At the ML-r2SCAN+rVV10 level, triclinic Sn2Ag3K3B2O10 in P-1 shows an estimated band gap of 1.44 eV. At the ML-r2SCAN level, monoclinic Pt9Ga24Sr2Ba2 in P2 shows an estimated band gap of 0.00 eV. According to ML-r2SCAN+rVV10, orthorhombic Fe4Y5LaGe4B in Pmmm has an estimated band gap of 0.00 eV. At the ML-r2SCAN level, Mg3Ti12V4Zn in P-62m shows an estimated band gap of 0.00 eV.